amorphous Ti0.8Sc0.2O1.9 on GaN was studied in ML-r²SCAN with hybrid band edges (remark: a learned potential made the glass; this method failed a lab check), where its conduction band offset E_c(insulator) − E_c(semiconductor) equals 0.74 eV.
Within ML-r²SCAN, a-Fe–W–B (66 at.% Fe, 14 at.% W and 20 at.% B) (remark: a learned potential made the glass) is found to have a mass density ρ_m of 9.68 g/cm³.
The (0001) surface plane of Ba3V2O8 in R-3m, #166 was studied in ML-r²SCAN, where its meta-GGA (r2SCAN) adsorption energy for *C equals 4.80 eV.
Within ML-r²SCAN, an amorphous SiO2–HfO2 dielectric stack incorporating a layer of Ho–Y–O with cation fractions of 75% Ho and 25% Y (remark: a learned potential made the glass; this method failed a lab check; the HfO2 is largely crystalline) is found to have a change in threshold voltage of -0.352 V.